Properties predicted by machine learning for materials that may not exist (not first-principles results).

ML-HSE06 hybrid DFT gives a (011)-oriented surface of monoclinic Al1 As1 Cd1 Se2 Zn1 (space group No. 3) (from the bulk band edges) a VBM depth below vacuum of 5.96 eV.
ML-r²SCAN+rVV10 predicts that the (041) surface of Tl4Si2Te5Se (space group C2) (from the bulk band edges) has a VBM depth below vacuum of 4.93 eV.